Rough figures, taken from calculations and perturbed at random

compound & symmetry & system & method & remark & result \\
\hline
MgO & Fm-3m & Li on Mg's site next to interstitial H & approximate HSE06 hybrid DFT & - & E$_{b}$ (energy released on pairing) for Fermi energy at the valence band edge 1.09 eV \\
Al & - & Al-vacancy-assisted migration of Al-site Cr & approximate r2SCAN meta-GGA & The lowest form has the vacancy as far from the guest as the definition allows, so they may repel, and be kept together only by the definition & E$_{m}$ (3D) 1.28 eV \\
A-La$_{2}$O$_{3}$ & - & Si$_{\mathrm{La}}$–Si$_{\mathrm{La}}$ & approximate HSE06 hybrid DFT & - & transition level ε(2+/0) measured from the VBM 4.44 eV \\
GaAs & - & B$_{\mathrm{Ga}}$–S$_{\mathrm{As}}$ & approximate HSE06 hybrid DFT & - & E$_{b}$ (energy released on pairing) for neutral pair from neutral constituents -0.09 eV \\